# Learned estimates of DFT results for real and hypothetical materials (not simulated directly)

When SbPS [No. 62] (T/K = 300) is calculated with ML-r2SCAN, the thermal-conductivity-weighted median phonon group velocity is 1.9 km/s.
We ran ML-r2SCAN+U on La4Mn4SbAs3O20 [P-1] (at 300 K) and found that its thermal-conductivity-weighted median phonon group velocity is 2.6 km/s.